# Approximate values from a learned model for known or invented materials

amorphous Sn75Mo25 oxynitride with 34% N was studied in ML-r2SCAN with HSE06's shift (remark: a learned potential made the glass; this method failed a lab check), where its predicted Tauc gap equals 2.45 eV.
Within ML-r2SCAN+D3, Ge–Sb–Te–S glass (19 at.% Ge, 42 at.% Sb, 36 at.% Te and 3 at.% S) (remark: a learned potential made the glass) is found to have a predicted electronic band gap ignoring tail states of 0.96 eV.
Within ML-DFT (r2SCAN), Fe1 In2 Ni3 P4 [P-4m2, #115] is found to have a plasma frequency ω<sub>p</sub> of 2.75 eV.
SiLuO<sub>x</sub> glass (Si:Lu = 97:3) was studied in ML-r2SCAN+rVV10 (remark: a learned potential made the glass), where its elastic modulus (E) equals 69 GPa.
Within ML-r2SCAN+rVV10, BL InI<sub>3</sub> (remark: this method failed a lab check) is found to have a work of adhesion (W<sub>ad</sub>) of 0.185 J/m^2.
Within ML-r2SCAN+D3, As–Te glass (57 at.% As and 43 at.% Te) (remark: a learned potential made the glass) is found to have a predicted electronic band gap ignoring tail states of 1.04 eV.
TiSiGeO<sub>x</sub> glass (Ti:Si:Ge = 46:41:13) was studied in ML-r2SCAN with HSE06's shift (remark: a learned potential made the glass; this method failed a lab check), where its predicted Tauc gap equals 4.54 eV.
Within ML-r2SCAN+rVV10, Rb3Y2AcS6 [C2/m] is found to have a predicted energy band gap of 2.86 eV.